A fitted model's guesses for known or invented materials (not calculations)

At the ML-HSE06 level, C on N's site in CaMg3SiN4 (I41/a) (remark: further charges may be stable) shows a transition level ε(1−/0) measured from the VBM of 1.6 eV.
According to ML-DD-RSH-CAM, C(As) in MgAs₄ (P4₁2₁2) (remark: further charges may be stable) has a transition level ε(1−/0) measured from the VBM of 0.5 eV.
According to ML-r²SCAN with HSE06 band edges, N(Bi) in Ti₂Ni₂AlBi (I4̄2d) (remark: further charges may be stable) has a transition level ε(1−/0) measured from the VBM of 0.4 eV.
At the ML-HSE06 level, N(Si) in Cu₂ZnSiTeS₃ (Cm) (remark: further charges may be stable) shows a transition level ε(1−/0) measured from the VBM of 0.6 eV.